Sr4HfGe3O12 (space group I4_1/a), (1 0 1) surface plane by ML-DFT (r2SCAN) → surface formation energy 1.31 J/m2
tetragonal BaTiO3(100)/CaF2(110) heterostructure by ML-r²SCAN+rVV10 with HSE06 band edges → E_v(BaTiO3) - E_v(CaF2) 2.86 eV
interface of InSb0.125As0.875 with Ga0.4375In0.5625As on a (001) GaSb substrate by ML-HSE06 + SOC (remark: this method failed a lab check) → E_v(InAs0.875Sb0.125) - E_v(In0.5625Ga0.4375As) 0.00 eV
I4/mmm Ca2ZnN2(110) on Fd-3m Si(110), fit 2 by ML-r²SCAN+rVV10 with HSE06 band edges → E_v(Ca2ZnN2) - E_v(Si) -0.86 eV
amorphous Fe72P16Si4Cr8 by ML-DFT (r2SCAN) (remark: a learned potential made the glass) → mass density (ρ) 7.00 g/cm^3
Mg2As2Se6 (space group Pm), V_As center by ML-hybrid DFT (HSE06) (remark: further charges may be stable) → (+/0) CTL above the VBM 1.01 eV
Ti3Se8 (space group R-3), (10-11) surface plane by ML-DFT (r2SCAN) → energy of adsorption of OH (r²SCAN meta-GGA) 0.20 eV
amorphous Co93Zr7 by ML-DFT (r2SCAN) (remark: a learned potential made the glass; the modulus is about 15% above a fully relaxed glass's) → elastic modulus 153 GPa
Ag2GaAlTe4 (space group I-4), Mg on Ga's site by ML-hybrid DFT (HSE06) (remark: further charges may be stable) → (0/-) CTL above the VBM 0.03 eV
Hg5Cs12GeSe6S12 (space group P1) by ML-DFT (r2SCAN) → electronic part of the relative permittivity at the r²SCAN level 3.88
interface between a-Sm0.6In0.4O1.5 and 4H-SiC by ML-r²SCAN with hybrid band edges (remark: a learned potential made the glass; this method failed a lab check; 4f levels left out) → ΔE_c (Sm0.6In0.4O1.5 relative to 4H-SiC) -1.23 eV
KRbTl2Sb2F10 (space group Pnma) by ML-DFT (r2SCAN) → predicted band gap 4.55 eV
Sr3YScN4 (space group P-1) by ML-DFT (r2SCAN) → predicted band gap 1.43 eV
CsDySe2 (space group P6_3/mmc), Cs vacancy migration, ion charge: 1, path: the easiest by ML-HSE06 on a learned potential's paths → activation energy for migration 0.49 eV
Ti5SiBe2 (space group I4/mcm) by ML-DFT (r2SCAN) → bulk modulus K 128 GPa
solid solution of boron in aluminum at a temperature of 600 K by ML-DFT (r2SCAN) → grain boundary segregation free energy -0.81 eV
Fe(100)/monoclinic HfZrO4(001) [ferroelectric hafnia (100)] contact, lattice match 2 by ML-r²SCAN+rVV10 with HSE06 band edges (remark: this method failed a lab check) → Schottky barrier Φ_n 1.50 eV
B2CS (space group R-3m) by ML-DFT (r2SCAN) → hole eff. mass 0.56 mₑ
C4H10N2O (space group P2_1/c) by ML-r²SCAN+rVV10 → ΔH_f -0.28 eV/atom
CaBi2Ru (space group C2/m) by ML-r²SCAN+rVV10 → plasma frequency 3.12 eV
LaLuMoSn6 (space group Pbam), (130) surface by ML-DFT (r2SCAN) → surface formation energy 0.89 J/m2
WCr3Te2Se4O2 (space group P3m1) by ML-r²SCAN+rVV10 → plasma frequency 1.24 eV
GaTaW8Se3S15 (space group P4/mmm) by ML-r²SCAN+rVV10 → effective mass of electrons 0.70 mₑ
CaIn2Au (space group P2_1/c) by ML-DFT (r2SCAN) → predicted band gap 0.00 eV